ML-r2SCAN with hybrid band edges predicts that SiGe covered by amorphous Ta<sub>0.7</sub>Ga<sub>0.3</sub>O<sub>2.2</sub> (remark: a learned potential made the glass; this method failed a lab check) has a ΔE<sub>c</sub> (insulator relative to the semiconductor) of 1.13 eV. ML-DFT (r2SCAN) gives BeGa<sub>2</sub>SnN<sub>4</sub> in Pmn2<sub>1</sub>, no. 31 an ε<sub>∞</sub> (r2SCAN) of 5.75. ML-r2SCAN+rVV10 gives amorphous Al56Si28Ca16 oxide (remark: a learned potential made the glass) an elastic modulus of 99 GPa. ML-DFT (r2SCAN) gives amorphous HfO<sub>2</sub> covered by crystalline TaHf (remark: a learned potential made the glass; this method failed a lab check) an eWF of 3.61 eV.